Crystal & Space group & Method & sub-bandgap reflectance \\
\hline
Ca2GaSbO6 & R3 & ML-r²SCAN & 0.103 \\